Predictions of a model fitted to DFT for materials that may not exist

Formula; Symmetry; Method; Result
LiEuGaH6; F-43m; ML-HSE; estimated band gap 1.8 eV
NaGaH4; P21/c; ML-r²SCAN; high-frequency relative permittivity 2.9